Machine-learning estimates, not calculations

R-3c LaAlO3(11-20) on Ima2 Ca2Ga2O5(010)
functional: ML-predicted r2SCAN+rVV10
interfacial work of separation: 2.9 J m⁻²

P-421c Pd4Se(100) on Fd-3m ZnGa2O4(111)
functional: ML-predicted r2SCAN+rVV10
remark: this method failed a lab check: work of separation
interfacial work of separation: 2.6 J m⁻²

Pd(100) (Fm-3m)/Mo2C(101) (Pbcn)
functional: ML-predicted r2SCAN+rVV10
interfacial work of separation: 4.2 J m⁻²

LiZnP(110) (F-43m)/NaBr(100) (Fm-3m)
functional: ML-predicted r2SCAN+rVV10
interfacial work of separation: 0.3 J m⁻²

LuRh2(110) (Fd-3m)/LiGa(110) (Fd-3m)
functional: ML-predicted r2SCAN+rVV10
interfacial work of separation: 2.9 J m⁻²

Ti2GaC(0001) (P63/mmc)/TbZn(111) (Pm-3m)
functional: ML-predicted r2SCAN+rVV10
interfacial work of separation: 3.2 J m⁻²

Y(0001) on C-ended Ti3AlC(001) (antiperovskite structure)
functional: ML-predicted r2SCAN+rVV10
remark: this method has passed no lab check, and failed one on pairs that react
interfacial work of separation: 2.6 J m⁻²

HoTl(100) (Pm-3m)/AlN(10-10) (P63mc)
functional: ML-predicted r2SCAN+rVV10
remark: this method failed a lab check: work of separation
interfacial work of separation: 2.3 J m⁻²

I41md NbP(001) on Fm-3m Pt(111)
functional: ML-predicted r2SCAN+rVV10
interfacial work of separation: 5.5 J m⁻²

TiAl(101) (P4/mmm)/LaZn(110) (Pm-3m)
functional: ML-predicted r2SCAN+rVV10
interfacial work of separation: 2.4 J m⁻²

TiW(111) (Fd-3m) [bcc (111)]/Co2FeAl(110) (Fm-3m)
functional: ML-predicted r2SCAN+rVV10
interfacial work of separation: 4 J m⁻²

ZrSe3(001) (P21/m)/TlF(100) (Pbcm)
functional: ML-predicted r2SCAN+rVV10
interfacial work of separation: 0.3 J m⁻²

Sc3InN(110) (Pm-3m)/MnBi(10-10) (P63/mmc)
functional: ML-predicted r2SCAN+rVV10
interfacial work of separation: 2.1 J m⁻²

PrPt2(100) (Fd-3m)/Ti5Al2C3(0001) (R-3m)
functional: ML-predicted r2SCAN+rVV10
interfacial work of separation: 3.8 J m⁻²

TiAl3(001) (I4/mmm)/TbZn(100) (Pm-3m)
functional: ML-predicted r2SCAN+rVV10
interfacial work of separation: 2.9 J m⁻²

CoSn2(110) (I4/mcm)/LiO(0001) (P63/mmc)
functional: ML-predicted r2SCAN+rVV10
remark: this method failed a lab check: work of separation
interfacial work of separation: 1.8 J m⁻²

Cu(111) (Fm-3m)/Sr(0001) (P63/mmc)
functional: ML-predicted r2SCAN+rVV10
interfacial work of separation: 2.1 J m⁻²

AgMg(110) coating on TaN(11−20) (ε-TaN structure)
functional: ML-predicted r2SCAN+rVV10
remark: this method has passed no lab check, and failed one on pairs that react
interfacial work of separation: 1.6 J m⁻²

Hf3AlN(001) (Cmcm)/Pd4S(100) (P-421c)
functional: ML-predicted r2SCAN+rVV10
interfacial work of separation: 4.7 J m⁻²

Mo5Ge3(100) (I4/mcm)/Ca4Bi2O(001) (I4/mmm)
functional: ML-predicted r2SCAN+rVV10
remark: this method failed a lab check: work of separation
interfacial work of separation: 1.3 J m⁻²

LaZn5(0001) (P6/mmm)/LaGaO3(110) (Pnma)
functional: ML-predicted r2SCAN+rVV10
remark: this method failed a lab check: work of separation
interfacial work of separation: 1.3 J m⁻²

ZrH2(101) (I4/mmm)/CuInS2(101) (I-42d)
functional: ML-predicted r2SCAN+rVV10
remark: this method failed a lab check: work of separation
interfacial work of separation: 1.5 J m⁻²

W2B(101) (I4/mcm)/HfB2(11-20) (P6/mmm)
functional: ML-predicted r2SCAN+rVV10
interfacial work of separation: 5.4 J m⁻²

P42/mnm MoO2(101) on R-3c Cr2O3(0001)
functional: ML-predicted r2SCAN+rVV10
remark: this method failed a lab check: work of separation
interfacial work of separation: 1.7 J m⁻²